Estimates for ideal, clean interfaces

Calculations on LaRu2(110) covered by dirhodium phosphide (110) with estimated r2SCAN+rVV10 yield a work of separation of 3.6 J/m².